Surrogate-model predictions

Q: What does estimated r²SCAN+rVV10 give for tetragonal CuGaS2(110) deposited on cubic PbS(110)?
A: The separation work is 0.56 J/m^2.

Q: What does estimated r²SCAN+rVV10 give for tetragonal PbTiO3(210) deposited on cubic GeTe(110)?
A: The separation work is 0.77 J/m^2.